ML estimates (not first-principles results)

zirconium thallium technetium oxide Zr12Tl6Tc9O38 [Cmcm]; ML-r2SCAN meta-GGA; E_form -2.55 eV atom⁻¹